Predictions of a model fitted to DFT for real and hypothetical materials

Formula; Symmetry; Case; Functional; Remark; Result
a-Sb-Ge-P-Ga-Se (16 at.% Ge, 14 at.% P, 14 at.% Ga and 4 at.% Se, balance Sb); -; -; ML-r2SCAN+D3; a learned potential made the glass; formation energy per atom -0.08 eV atom⁻¹
HfO2 with a crystalline MoOs metal gate, with 7 interfacial O atoms per nm²; -; -; ML-r²SCAN; "a learned potential made the glass; this method failed a lab check"; EWF 4.94 eV
SnAt2; P-3m1; -; ML-r2SCAN+rVV10; -; estimated electronic band gap 1.33 eV
MgBe2As2; P-3m1; (10-10) surface; ML-r2SCAN+rVV10; -; ionization potential (IP) 4.26 eV